Surrogate-model predictions

Within ML-estimated r2SCAN+rVV10, P4/nmm PaAs2(001) on P212121 BaSiO3(001) (remark: this method failed a lab check: work of separation) is found to have a work of separation of 0.6 J m⁻².

Within ML-estimated r2SCAN+rVV10, cubic MgIn<sub>2</sub>S<sub>4</sub>(100) on a cubic Cu<sub>3</sub>VS<sub>4</sub>(100) substrate is found to have a work of separation of 0.61 J m⁻².

Within ML-estimated r2SCAN+rVV10, rhombohedral PtCoO<sub>2</sub>(0001) on a cubic LuMg(110) substrate is found to have a work of separation of 6.14 J m⁻².

rhombohedral MoB<sub>2</sub>(10-14) on a trigonal La<sub>2</sub>O<sub>2</sub>Se(01-11) substrate was studied in ML-estimated r2SCAN+rVV10 (remark: this method failed a lab check: work of separation), where its work of separation equals 1.32 J m⁻².

Within ML-estimated r2SCAN+rVV10, C2/m Pt3Si(11-1) on Pm-3m PrCd(111) is found to have a work of separation of 3.7 J m⁻².

cubic AlSb(111)A on a cubic CdS(111)A substrate was studied in ML-estimated r2SCAN+rVV10, where its work of separation equals 1.18 J m⁻².

Within ML-estimated r2SCAN+rVV10, cubic Cr(100) on a cubic Mo<sub>3</sub>Al<sub>2</sub>C(100) substrate is found to have a work of separation of 4.38 J m⁻².

Within ML-estimated r2SCAN+rVV10, orthorhombic CoGe<sub>2</sub>(110) on a trigonal SrZn<sub>2</sub>As<sub>2</sub>(10-11) substrate (remark: this method failed a lab check: work of separation) is found to have a work of separation of 1.19 J m⁻².

hexagonal WC(10-10) on a tetragonal LaOF(101) substrate was studied in ML-estimated r2SCAN+rVV10 (remark: this method failed a lab check: work of separation), where its work of separation equals 1.21 J m⁻².

Within ML-estimated r2SCAN+rVV10, cubic HfB<sub>12</sub>(111) on a cubic YB<sub>12</sub>(111) substrate is found to have a work of separation of 6.65 J m⁻².

Within ML-estimated r2SCAN+rVV10, cubic YB<sub>12</sub>(110) on an orthorhombic BiVO<sub>4</sub>(010) substrate (remark: this method failed a lab check: work of separation) is found to have a work of separation of 2.17 J m⁻².

Within ML-estimated r2SCAN+rVV10, cubic Mo<sub>3</sub>Si(100) on a cubic LaP(100) substrate (remark: this method failed a lab check: work of separation) is found to have a work of separation of 2.05 J m⁻².

monoclinic ZrTe<sub>3</sub>(001) on a cubic RbAu(110) substrate was studied in ML-estimated r2SCAN+rVV10 (remark: this method failed a lab check: work of separation), where its work of separation equals 0.57 J m⁻².

trigonal PtTe<sub>2</sub>(0001) on a hexagonal SrIn<sub>2</sub>P<sub>2</sub>(0001) substrate was studied in ML-estimated r2SCAN+rVV10 (remark: this method failed a lab check: work of separation), where its work of separation equals 1.26 J m⁻².

cubic ScSe(100) on a cubic SrTiO<sub>3</sub>(100) substrate was studied in ML-estimated r2SCAN+rVV10 (remark: this method failed a lab check: work of separation), where its work of separation equals 1.99 J m⁻².

Within ML-estimated r2SCAN+rVV10, cubic VRh<sub>3</sub>(111) on a cubic Cr<sub>3</sub>Si(111) substrate is found to have a work of separation of 5.03 J m⁻².